Estimates for ideal, clean interfaces

crystal & method & remark & work of separation [J/m^2] \\
\hline
monoclinic MoO$_{2}$(100)/Ti$_{2}$O(0001) junction & surrogate r2SCAN+rVV10 & - & 4.82 \\
AlSb(100)/InGaSb$_{2}$(001) [zincblende (100)] junction & surrogate r2SCAN+rVV10 & - & 2.04 \\
Zr(0001)/TiAl(101) junction & surrogate r2SCAN+rVV10 & - & 3.62 \\
β-Co(111)/Zr$_{2}$Se(010) junction & surrogate r2SCAN+rVV10 & - & 3.62 \\
TiH$_{2}$(101)/K$_{2}$Se(111) junction & surrogate r2SCAN+rVV10 & this method failed a lab check: work of separation & 0.31 \\
TaSb$_{2}$(001)/FePt(001) junction & surrogate r2SCAN+rVV10 & - & 4.42 \\
Fm-3m ThP(100) on Im-3m V(100) & surrogate r2SCAN+rVV10 & - & 3.35 \\
KLaO$_{2}$(0001)/ε-GaSe(0001) junction & surrogate r2SCAN+rVV10 & - & 0.22 \\